Machine-learning estimates, not calculations

With ML-r2SCAN+rVV10, we obtain for Im-3m Mo(111) on Fd-3m YRh2(100) a work of separation of 4.1 J/m^2.

Calculations on AuZn(110)/trigonal Pr₂O₃(0001) with ML-r2SCAN+rVV10 (remark: this method failed a lab check: work of separation) yield a work of separation of 1.2 J/m^2.

With ML-r2SCAN+rVV10, we obtain for Zr₅Te₄(110)/ZrW₂(100) a work of separation of 2.3 J/m^2.

With ML-r2SCAN+rVV10, we obtain for Zr(0001) on Mo2N(101) (anti-anatase structure) (remark: this method has passed no lab check, and failed one on pairs that react) a work of separation of 4.8 J/m^2.

With ML-r2SCAN+rVV10, we obtain for ScB₁₂(111)/Mg₃Sb₂(0001) (remark: this method failed a lab check: work of separation) a work of separation of 1.9 J/m^2.

With ML-r2SCAN+rVV10, we obtain for P6/mmm NbB2(0001) on Im-3m Li(111) a work of separation of 3.5 J/m^2.

Calculations on TiSb₂(101)/HoRh(100) with ML-r2SCAN+rVV10 yield a work of separation of 3.1 J/m^2.

Calculations on CrSb(0001)/TmTl(110) with ML-r2SCAN+rVV10 yield a work of separation of 2 J/m^2.